Estimates for ideal, clean interfaces

According to ML-estimated r2SCAN+rVV10, hexagonal manganese arsenide (10-10) on top of orthorhombic silicon disulfide (100) (remark: this method failed a lab check: work of separation) has a work of interfacial separation of 0.19 J/m2.
At the ML-estimated r2SCAN+rVV10 level, orthorhombic AuSn4(010) on top of rutile ruthenium dioxide (110) shows a work of interfacial separation of 1.7 J/m2.
According to ML-estimated r2SCAN+rVV10, gold(001) in contact with delafossite-structured PdCoO2(01−12) (remark: this method has passed no lab check, and failed one on pairs that react) has a work of separation (WoS) of 1.56 J/m2.
According to ML-estimated r2SCAN+rVV10, C15 LuIr2(100) on top of cubic titanium cobalt antimonide (100) (remark: this method failed a lab check: work of separation) has a work of interfacial separation of 3.34 J/m2.
At the ML-estimated r2SCAN+rVV10 level, orthorhombic cobalt monoboride (210) on top of tetragonal CoPt(001) shows a work of interfacial separation of 4.34 J/m2.
At the ML-estimated r2SCAN+rVV10 level, L12 VRh3(110) on top of fcc platinum(110) shows a work of interfacial separation of 6.06 J/m2.
At the ML-estimated r2SCAN+rVV10 level, AuCu3-type TmIn3(100) on top of tetragonal tin dioxide (100) (remark: this method failed a lab check: work of separation) shows a work of interfacial separation of 2.42 J/m2.
According to ML-estimated r2SCAN+rVV10, sodium(110) in contact with titanium dioxide (100) (rutile type) (remark: this method failed a lab check: a work of adhesion's change between two substrates) has a work of separation (WoS) of 1.15 J/m2.